Estimated by a model fitted to DFT

Within ML-estimated HSE06, P on Ga's site next to interstitial C in β-Ga2O3 is found to have a defect-pair binding energy for P_Ga(+2) + C_i(+1) → P_Ga–C_i(+3) of -0.48 eV. Within ML-HSE06, an extra, interstitial Na atom beside interstitial Cl in zinc-blende AlAs in F-43m (remark: shallow levels aren't counted) is found to have a location of ε(+2/0) above the valence band edge of 0.86 eV. Lu on the Hf sublattice as a nearest neighbour of Si substituting for Hf in HfO2 in Pca21 was studied in estimated HSE06, where its binding energy evaluated at mid-gap equals 0.28 eV. Within ML-HSE06, interstitial Be next to interstitial H in diamond cubic Si in Fd-3m is found to have a neutral-state association energy of 1.55 eV. The nearest-neighbour pair of a vacant Ca site and Si at a site normally held by Ca in CaF2 in Fm-3m was studied in ML-predicted HSE06, where its complex binding energy for total charge -4 equals -0.91 eV. Within ML-predicted r2SCAN, interstitial Be atoms in charge state +2 in ZnTe (zinc-blende) is found to have a migration barrier of 0.51 eV. Within ML-predicted HSE06, the S_O-N_i pair in monoclinic ZrO2 (remark: shallow levels aren't counted) is found to have a +5/+3 level, VBM-referenced of 1.19 eV. Within ML-predicted r2SCAN, Ru interstitial, q = +1 in TiO2 in I41/amd (anatase) is found to have a rate-limiting migration barrier of 1.36 eV.